Read every value below as a machine-learned estimate of what the stated method would give, not as a calculation or measurement. Some random noise has been added.

Entry for one Zr atom in an interstitial position added to a vacancy decorated with one Al on adjacent substitutional sites in silicon (remark: all defects neutral): estimated HSE06 interstitial trapping energy = about 2.7 eV.
For reference, the estimated r2SCAN relaxed work of separation (cost per unit area of detaching the film, with the impurity on the more favourable face) for CuZn(110)/WSi2(001) (molybdenum disilicide structure) with 4.9 atoms/nm² of Cr between film and substrate (remark: not checked against measurements) is 2.32 J/m².
For the pair binding energy (neutral charge states, negative if unbound) of a pair of adjacent defects in α-quartz SiO2 comprising Sn substituting for Si and one P atom in place of a host O atom, estimated HSE06 yields 0.5 eV.
We report the estimated r2SCAN work of separation for B-ended aluminium diboride-type ZrB2(0001) covered first with 9.0e14 B atoms per square centimetre and then with Ru(0001) (remark: not checked against measurements) as about 3.3 J/m2.
For La on Ge(111) with the Pt interstitial at the interface (remark: an idealized interface), the segregation energy (minimum dopant energy over interface sites minus its energy within the semiconductor) expected from estimated r2SCAN is -3.34 eV.
Result for one H atom in an interstitial position bound to a cluster of four Zn substituted next to a vacancy in Si (Fd-3m) (remark: all defects neutral), estimated HSE06 level, stepwise interstitial binding energy: 1.9 eV.
Applied to a defect pair in BN (P63/mmc) with substitutional Ag on the B site next to Na at an interstitial site (remark: all defects neutral), estimated HSE06 gives the pair binding energy as about 4.9 eV.
Estimated r2SCAN | Pd(111) on TiN(001) (rock salt structure) with F impurities at 9.0e14 cm⁻² trapped beneath the film (remark: not checked against measurements) | separation energy per unit area (after relaxation, impurity kept on the side that minimizes the energy) | 0.4 J/m2
For Se occupying one N site and Hf at a site normally held by Ga in adjacent positions in the wurtzite GaN lattice, estimated HSE06 gives the defect-pair binding energy (all species neutral, positive for attraction) as 0.33 eV.
For the binding energy of the added interstitial of an extra W atom between lattice sites trapped by the Al3V complex in Ge (Fd-3m) (remark: all defects neutral), estimated HSE06 yields about 3.24 eV.
